- ZrO$_2$-Y$_2$O$_3$ glass (molar ratio 95.8:4.2): ML-r2SCAN+rVV10 (remark: a learned potential made the glass) formation energy per atom -3.7 eV per atom
- Al$_2$O$_3$-TeO$_2$ glass (molar ratio 37:63): ML-r2SCAN+rVV10 (remark: a learned potential made the glass) formation energy per atom -2.1 eV per atom
- glassy Ta$_{58}$Sr$_{42}$: ML-r2SCAN (remark: a learned potential made the glass) formation energy per atom 0.3 eV per atom
- glassy Ta$_{44}$Mo$_{31}$B$_{16}$W$_9$: ML-r2SCAN (remark: a learned potential made the glass) formation energy per atom 0.0 eV per atom
- Nb$_2$O$_5$-GeO$_2$ glass (molar ratio 83.5:16.5): ML-r2SCAN+rVV10 (remark: a learned potential made the glass) formation energy per atom -2.7 eV per atom
- W$_{36}$Al$_{24}$N$_{22}$Ir$_{18}$ glass: ML-r2SCAN (remark: a learned potential made the glass) formation energy per atom -0.2 eV per atom
- amorphous Ta40Ir38Si22 oxide: ML-r2SCAN+rVV10 (remark: a learned potential made the glass) formation energy per atom -2.5 eV per atom
- La$_2$O$_3$-Nb$_2$O$_5$-SiO$_2$ glass (molar ratio 40.5:31.9:27.6): ML-r2SCAN+rVV10 (remark: a learned potential made the glass) formation energy per atom -3.3 eV per atom
- Ta$_2$O$_5$-B$_2$O$_3$ glass (molar ratio 91:9): ML-r2SCAN+rVV10 (remark: a learned potential made the glass) formation energy per atom -3.0 eV per atom
- glassy Ca$_{68}$La$_{19}$Ti$_{13}$: ML-r2SCAN (remark: a learned potential made the glass) formation energy per atom 0.2 eV per atom
- amorphous Ti53Hf47 oxynitride with 60% N: ML-r2SCAN+rVV10 (remark: a learned potential made the glass) formation energy per atom -2.4 eV per atom
- amorphous Zr88Cu12: ML-r2SCAN (remark: a learned potential made the glass) formation energy per atom 0.1 eV per atom
- amorphous La52In48 oxide: ML-r2SCAN+rVV10 (remark: a learned potential made the glass) formation energy per atom -2.8 eV per atom
- amorphous Sb23Ga17Zr4Te56: ML-r2SCAN+rVV10 (remark: a learned potential made the glass) formation energy per atom -0.2 eV per atom
- Se$_{48}$As$_{42}$Si$_{10}$ glass: ML-r2SCAN+rVV10 (remark: a learned potential made the glass) formation energy per atom -0.1 eV per atom
- Se$_{73}$Ag$_{22}$In$_5$ glass: ML-r2SCAN+rVV10 (remark: a learned potential made the glass) formation energy per atom 0.0 eV per atom